Cu2HgSiTe3S (No. 8), at 300 K by ML-r²SCAN+rVV10 → isotopically pure lattice thermal conductivity 1.3 W/m·K
Sc4Ge3(110) slab (No. 220) by ML-RPBE → DFT-RPBE CO adsorption energy -1.7 eV
P21/c Pd7Se2(001) on C2/m Al2O3(100) by ML-r²SCAN+rVV10 with HSE06 band edges (remark: this method failed a lab check) → electron injection barrier 3.0 eV
Ti18Ni15PtRh2 (No. 47) by ML-r2SCAN → rigidity modulus 49 GPa
Ca3Y3Ge2 (No. 156), Ca vacancy (Vac_Ca) diffusion, path: the easiest by ML-r²SCAN on a learned potential's paths → E_mig 0.5 eV
monolayer PtS2 on TiS2 by ML-r²SCAN+rVV10 → unrelaxed work of separation W_sep 0.3 J/m^2
crystalline HfCa on amorphous HfO2 by ML-r2SCAN (remark: a learned potential made the glass) → unrelaxed work of separation 3.5 J/m^2
ZnSe1−xTex (x = 0.25)–In0.125Al0.5625Ga0.3125As0.4375Sb0.5625 heterointerface on a (001) InP substrate by ML-HSE06 with spin–orbit coupling (remark: this method failed a lab check) → valence band lineup (ZnSe0.75Te0.25 measured from In0.125Al0.5625Ga0.3125As0.4375Sb0.5625) -0.8 eV
Sr5Si3/O-terminated diamond(111) by ML-r2SCAN → interfacial energy σ -4.8 J/m^2
Ge1−xSnx (x = 0.09375)–AlAs1−xSbx (x = 0.875) heterointerface on a (001) GaSb substrate by ML-HSE06 with spin–orbit coupling (remark: this method failed a lab check) → conduction band lineup (AlAs0.125Sb0.875 measured from Ge0.90625Sn0.09375) 1.2 eV
Sr3GeS4 (Pmn21), Ge on S's site by ML-HSE06 (remark: further charges may be stable) → trap level E_t − E_v (1+/0) 1.3 eV
Ca2LaMn2O7 (I4/mmm) by ML-r²SCAN+U → K_0 164 GPa
BaAu11Sn (No. 2) by ML-r2SCAN → K_0 102 GPa
Cs2Cd6Te5S3 (P21) by ML-HSE06 → ΔH_f -0.7 eV per atom
HoGe3Te6 (No. 11) by ML-r²SCAN+rVV10 → ω_p 1.6 eV
CdAs2S4 (No. 12) by ML-r²SCAN+rVV10 → rigidity modulus 15 GPa
melt-quenched amorphous (Nb2O5)0.62(Ga2O3)0.23(La2O3)0.15 by ML-r²SCAN with HSE06's shift (remark: a learned potential made the glass; this method failed a lab check) → estimated Tauc optical gap 4.4 eV
CdGaAlSe4 (No. 82) by ML-r²SCAN+rVV10 → effective mass of holes 1.1 m_e
LiAlO2 (P-4m2), (210) surface by an ML model of the study of adsorption in HSE06 (starting from r²SCAN's structures) → HSE06-calculated chlorine adsorption energy ΔE_Cl -0.3 eV
Re3Lu deposited on a-ZrO2, interfacial oxygen 7 nm⁻² by ML-r2SCAN (remark: a learned potential made the glass) → unrelaxed work of separation 3.8 J/m^2
KxAg1−xSbO3 (x = 0.5)–KNbO3 heterointerface on a (001) PbHfO3 substrate by an ML model of a dielectric-dependent hybrid with spin–orbit coupling (remark: this method failed a lab check) → valence band lineup (K0.5Ag0.5SbO3 measured from KNbO3) 0.2 eV
CsCu2PS4 (Pmn21) by ML-vdW-DF-cx → estimated VBM–CBM gap 1.5 eV
Li2PbS2 (P-3m1) by ML-HSEsol (remark: without LO-TO splitting) → ω_max(Γ) 364 1/cm
Eu2Zn(BO3)2 (No. 12), Vac_Eu[0] center, Eu-rich by ML-r2SCAN → formation energy E_f 3.0 eV